Zn₇₇N₂₃ glass (mass density 2.577 g cm⁻³) by ML-r²SCAN (remark: a learned potential made the glass) → ε_s 18.0
Sb₃₈Se₃₆Te₂₀Ge₆ glass by ML-r²SCAN (remark: a learned potential made the glass) → ε_s 32.9
amorphous Zr58Al28Hf14 oxide by ML-r²SCAN (remark: a learned potential made the glass) → ε_s 19.2
La₂O₃-HfO₂-ZrO₂ glass (molar ratio 75.4:12.3:12.3) by ML-r²SCAN (remark: a learned potential made the glass) → ε_s 26.5
BaO-SrO glass (molar ratio 59:41) by ML-r²SCAN (remark: a learned potential made the glass) → ε_s 16.5
Al₀.₆₆B₀.₃₄O₀.₅₄N₀.₆₄ glass by ML-r²SCAN (remark: a learned potential made the glass) → ε_s 8.3
amorphous Si58Mg36Zr6 oxide by ML-r²SCAN (remark: a learned potential made the glass) → ε_s 6.80
amorphous Si84S16 oxide by ML-r²SCAN (remark: a learned potential made the glass) → ε_s 3.96
SnO₂-ZrO₂ glass (molar ratio 62:38) by ML-r²SCAN (remark: a learned potential made the glass) → ε_s 17.0
amorphous Si93Mg7 oxynitride with 5% N by ML-r²SCAN (remark: a learned potential made the glass) → ε_s 4.37
Al₀.₉₄Nb₀.₀₃La₀.₀₃O₀.₉₃N₀.₄ glass by ML-r²SCAN (remark: a learned potential made the glass) → ε_s 10.2
amorphous Hf54Al30La16 oxide by ML-r²SCAN (remark: a learned potential made the glass) → ε_s 17.3